Machine-learning estimates, not calculations

monoclinic hafnium(IV) oxide, Sr_Hf–K_i pair / surrogate HSE (remark: shallow levels aren't counted) / E(2+/+) - E_VBM 0.31 eV
wurtzite AlN (space group P63mc), In on Al's site next to interstitial N / ML-HSE (remark: shallow levels aren't counted) / E(0/−) - E_VBM 2.67 eV